# Learned estimates of DFT results for possibly hypothetical materials

formula, symmetry, system, functional, remark, result
Y2LaCsF10, #38, -, ML-r²SCAN+rVV10, -, m_e* 13.7 m_0
"a-ZrO2–AgPt interface, with 4.5 O/nm² at the interface", -, -, ML-r2SCAN, a learned potential made the glass, work of separation with slabs frozen at the interface geometry 2.51 J m⁻²
Ag6SF6, #176, -, ML-r2SCAN, -, estimated E_g 0.00 eV
lead in palladium at 850 K, -, -, ML-r2SCAN, -, free energy change per solute atom on segregation from the bulk to grain boundaries -0.31 eV
W2Mg2Li2O9, #165, (0001) facet, ML-r2SCAN, -, ionization potential (IP) 6.60 eV
chromium, #229, dilute Sr impurity, ML-r2SCAN, -, solution energy relative to the elemental solute 5.48 eV
"In–Zn–Sn–O glass (20.9 at.% In, 12.7 at.% Zn, 7.4 at.% Sn and 58.9 at.% O)", -, -, ML-r²SCAN+rVV10, a learned potential made the glass, ΔE_form -1.72 eV per atom
Mg2ScY, #123, -, ML-r2SCAN, -, ω_p 3.55 eV